{"compound": "As5 Ir5 Ta4", "space_group": "I4̄3m", "method": "ML-r2SCAN and r2SCAN+rVV10", "highest LO frequency of the IR-active modes [cm^-1]": 271}
{"compound": "Rb2BeF4", "space_group": "Pnma", "method": "ML-DFT-r2SCAN", "highest LO frequency of the IR-active modes [cm^-1]": 902}
{"compound": "Hf1 K2 Se2 Te1", "space_group": "Cmcm", "method": "ML-r2SCAN+rVV10 and r2SCAN", "highest LO frequency of the IR-active modes [cm^-1]": 267}
{"compound": "Ba6 Ca3 Ra2 S14 Sn3", "space_group": "C2/m", "method": "ML-r2SCAN and r2SCAN+rVV10", "highest LO frequency of the IR-active modes [cm^-1]": 309}
{"compound": "LuGaP2", "space_group": "P-4m2", "method": "ML-DFT-r2SCAN", "highest LO frequency of the IR-active modes [cm^-1]": 370}
{"compound": "Ba1 Ni2 O3", "space_group": "Immm", "method": "ML-DFT-r2SCAN", "highest LO frequency of the IR-active modes [cm^-1]": 633}
{"compound": "Cs₂TiF₆ (cesium hexafluorotitanate(IV))", "space_group": "P3̄m1", "method": "ML-DFT-r2SCAN", "highest LO frequency of the IR-active modes [cm^-1]": 643}
{"compound": "Sr2TiO3F2", "space_group": "Cmmm", "method": "ML-DFT-r2SCAN", "highest LO frequency of the IR-active modes [cm^-1]": 834}
{"compound": "Li2 O4 Rb2 Si1", "space_group": "P1̄", "method": "ML-DFT-r2SCAN", "highest LO frequency of the IR-active modes [cm^-1]": 980}
{"compound": "Ag2 Cd1 S3 Se1 Sn1", "space_group": "P1", "method": "ML-r2SCAN and r2SCAN+rVV10", "highest LO frequency of the IR-active modes [cm^-1]": 356}
{"compound": "Ga2 Mg2 S5", "space_group": "P3̄m1", "method": "ML-r2SCAN+rVV10 and r2SCAN", "highest LO frequency of the IR-active modes [cm^-1]": 470}
{"compound": "Ba2 C3 F1 Li1", "space_group": "P4/mbm", "method": "ML-DFT-r2SCAN", "highest LO frequency of the IR-active modes [cm^-1]": 1583}
{"compound": "Ba4 F20 In3 V3", "space_group": "Pmmm", "method": "ML-r2SCAN+U and HSE06", "highest LO frequency of the IR-active modes [cm^-1]": 587}
{"compound": "Al4 Ca1 O8 Pb1", "space_group": "P2₁", "method": "ML-DFT-r2SCAN", "highest LO frequency of the IR-active modes [cm^-1]": 973}
{"compound": "O1 Se2 Sr6 Te3", "space_group": "C2/m", "method": "ML-r2SCAN+rVV10 and r2SCAN", "highest LO frequency of the IR-active modes [cm^-1]": 323}
{"compound": "Al2 Cr1 O6", "space_group": "P4₂/mnm", "method": "ML-DFT-r2SCAN", "highest LO frequency of the IR-active modes [cm^-1]": 845}